Machine-learning estimates, not calculations

{"formula": "Fd-3m YNi2(110) on I41md TaAs(001)", "xc": "surrogate r²SCAN+rVV10", "work of separation W_sep [J/m²]": 4.6}
{"formula": "In(101)/B2O3(01−11) (trigonal boria type) interface", "xc": "surrogate r²SCAN+rVV10", "remark": "this method failed a lab check: a work of adhesion's change between two substrates", "work of separation W_sep [J/m²]": 0.2}
{"formula": "Pm-3m NiAl(110) on I4/m Ti5Te4(110)", "xc": "surrogate r²SCAN+rVV10", "work of separation W_sep [J/m²]": 1.1}
{"formula": "PtSn2(111)/hexagonal Si3N4(11-20)", "xc": "surrogate r²SCAN+rVV10", "remark": "this method failed a lab check: work of separation", "work of separation W_sep [J/m²]": 1.6}
{"formula": "TiAl(001)/ScTe(10-13)", "xc": "surrogate r²SCAN+rVV10", "work of separation W_sep [J/m²]": 2.8}
{"formula": "Im-3m Ta(110) on Fd-3m YNi2(111)", "xc": "surrogate r²SCAN+rVV10", "work of separation W_sep [J/m²]": 3.4}
{"formula": "BaHCl(001)/RuSe2(100)", "xc": "surrogate r²SCAN+rVV10", "work of separation W_sep [J/m²]": 0.6}
{"formula": "PdAs2(111)/Hf(0001)", "xc": "surrogate r²SCAN+rVV10", "work of separation W_sep [J/m²]": 3.9}
{"formula": "VNi3(001)/PdCoO2(0001)", "xc": "surrogate r²SCAN+rVV10", "work of separation W_sep [J/m²]": 6.1}
{"formula": "Fm-3m Co(110) on P212121 Ag2SiO3(001)", "xc": "surrogate r²SCAN+rVV10", "remark": "this method failed a lab check: work of separation", "work of separation W_sep [J/m²]": 2.2}
{"formula": "Pnma Pd3B(001) on F-43m YNiSb(110)", "xc": "surrogate r²SCAN+rVV10", "remark": "this method failed a lab check: work of separation", "work of separation W_sep [J/m²]": 2.6}
{"formula": "AgAuF4(100)/AlAs(100)", "xc": "surrogate r²SCAN+rVV10", "work of separation W_sep [J/m²]": 3.7}